ML estimates for possibly hypothetical materials:

ML-DFT-r2SCAN run on Ca₂Ni₆P₃ (space group P6̄2m) finished: bulk modulus K = 135 GPa
ML-r2SCAN+rVV10 with HSE06 band edges run on Fm-3m RbI(100) on P213 RuSi(110) finished: valence band discontinuity ΔE_v (positive if higher in the film) = -2.17 eV
ML-DFT-HSE06 run on InAlP₂ (space group I4̄2d), (110) surface plane, from the bulk band edges finished: ionization energy = 5.93 eV
ML-DFT-r2SCAN run on Mn₄SiSb₂ (space group I4/mcm) finished: estimated energy gap = 0.00 eV
ML-r2SCAN+rVV10 run on Sc₄P₃S (space group R3̄m) finished: shear modulus μ = 75 GPa
ML-DFT-HSE06 run on Li₂PaF₆ (space group P3̄1m), (112̄1) surface plane, from the bulk band edges finished: ionization energy = 5.94 eV
ML-r2SCAN+rVV10 run on a-SiO₂–Ta₂O₅–Al₂O₃ (70.1 mol% SiO₂, 14.9 mol% Ta₂O₅, 14.9 mol% Al₂O₃) (remark: a learned potential made the glass) finished: density = 3.65 g/cc
ML-r2SCAN, quasi-harmonic to first order run on RbN (space group Pnma) finished: r2SCAN-calculated average linear thermal expansivity at T = 300 K = 30.4 ppm/K